A fitted model's guesses for known or invented materials

Formula	Space group	System	Functional	Remark	Result
Al0.8125Ga0.1875As0.625P0.375/InAs on Al0.875Ga0.125As0.4375Sb0.5625(001)	-	-	ML-HSE06+SOC	this method failed a lab check	conduction-band edge of the second layer above that of the first layer -0.7 eV
monolayer MoSi2N4 on VS2	-	-	ML-r²SCAN+rVV10	-	Wad (unrelaxed) 0.3 J/m2
MgB₂ on top of ZnO(000-1)	-	-	ML-r2SCAN	-	interfacial energy σ -3.3 J/m2
Li₂AgNbS₄	Pmn2₁, #31	S vacancy migration, ion charge: -2, path: the easiest	ML-HSE06 on a learned potential's paths	-	migration energy ΔEm 0.9 eV
Sc₃In₅S₁₂	P2₁/m, #11	(0 0 1) surface plane, from the bulk band edges	ML-HSE06	-	ionization potential 7.0 eV
Zr₂Ni₂SnSb₁₃	Pm, #6	-	ML-r2SCAN	without LO-TO splitting	highest Γ-point phonon frequency 218 cm^-1
TiAl(101)–LaInO₃(100) (orthorhombic perovskite structure) interface	-	-	ML-r²SCAN+rVV10 with HSE06 band edges	-	n-type Schottky barrier 0.7 eV
Mg3NiO4	Pm-3m	Mg and Ni on each other's sites, charge: 0	ML-r²SCAN+U	-	antisite pair formation energy (nearby sites) 0.1 eV
Sc₂TiNi₉	P4/mmm, #123	Ni_Ti–Ti_Ni double antisite, charge: 0	ML-r2SCAN	-	antisite pair formation energy (nearby sites) 0.9 eV
Y₃Cu₃Sb₄	I-43d, #220	point defect Co_Y, in the growth that favours it most	ML-r²SCAN with HSE06 band edges	further charges may be stable	energy of defect formation with the Fermi level at the gap centre 2.0 eV
a-Ni₂₂B₂₂P₅₆ (at.%)	-	-	ML-r2SCAN	a learned potential made the glass; the modulus is about 15% above a fully relaxed glass's	elastic modulus (E) 97 GPa
SrNiSn₃	I4mm, #107	-	ML-PBEsol+SOC	-	room-temperature resistivity 21 μΩ-cm
RaSrCr2As4O14	Cc	-	ML-PBEsol+U	-	static dielectric constant κ 11
P63mc AlN(10-10) on R-3m Ba2PCl(01-12), fit 2	-	-	ML-r²SCAN+rVV10 with HSE06 band edges	-	valence-band edge of the film above that of the substrate -2.3 eV
Sn₃Ta₅O₁₅	Cm, #8	-	ML-r2SCAN	-	formation energy per atom -2.6 eV/atom
ML Bi₂Se₃/Ta(110)	-	-	ML-r²SCAN+rVV10 with HSE06 band edges	this method failed a lab check	n-type Schottky barrier -0.4 eV
NaBa₂Sr₂SiS₄	I-4, #82	-	ML-HSE06 with spin-orbit coupling where it matters, averaged at 300 K, over all directions	-	HSE06 mean hole effective mass mh* 2.3 m₀
LuNbO₄(010) on an AgAlTe₂(101) substrate	-	-	ML-r²SCAN+rVV10 with HSE06 band edges	-	valence-band edge of the film above that of the substrate -3.7 eV
MnZr4Se8	C2/m	Mn and Se on each other's sites, charge: 0	ML-r²SCAN+rVV10	-	antisite pair formation energy (nearby sites) 4.6 eV
MgAl₂SiAs₄	Pmc2₁, #26	-	ML-r²SCAN and r²SCAN+rVV10	-	electronic dielectric constant 8
LaYAs₂(PO₄)₄(SO₄)₂	P1, #1	-	ML-HSE06	-	estimated band gap Eg 5.5 eV
Ag15Sb2BrCl3	C2/m	-	ML-r²SCAN, from the Fermi surface	-	average Drude plasma frequency 3.4 eV
Zn0.8125Cd0.1875S/AlAs0.8125Sb0.1875 on Zn0.75Cd0.25Se(001)	-	-	ML-HSE06+SOC	this method failed a lab check	valence-band edge of the first layer above that of the second layer -1.2 eV
BAlP2	I-42d	Tb on B's site, in the growth that favours it most	ML-r²SCAN with HSE06 band edges	further charges may be stable	energy of defect formation with the Fermi level at the gap centre 3.5 eV
Ni2PdSe4	P-1	-	ML-PBEsol+SOC	-	room-temperature resistivity 46 μΩ-cm
AlF₃	R-3c, #167	-	ML-r²SCAN, quasi-harmonic to first order	-	average linear CTE at 300 K (r2SCAN) 18 ppm/K
Pr₂CuSi₂	C2/m, #12	-	ML-r2SCAN	-	ħω_p 2.2 eV
Ca2B2Hf2O9	Pbcn	B on Hf's site	ML-r²SCAN with HSE06 band edges	further charges may be stable	E(0/-) - E_VBM 1.9 eV
Cr₉In₂Si	P4/mmm, #123	-	ML-r2SCAN	-	ħω_p 2.1 eV
Sb	R-3m, #166	dilute-limit Ge incorporation	ML-r²SCAN+rVV10	-	heat of solution with respect to the pure elemental solute 0.3 eV
MgAl₂O₄(100) on an InAs(100) substrate, fit 2	-	-	ML-r²SCAN+rVV10 with HSE06 band edges	-	valence-band edge of the film above that of the substrate -3.8 eV
AlCrGaNiRh	Pm, #6	-	ML-r2SCAN	-	ħω_p 2.6 eV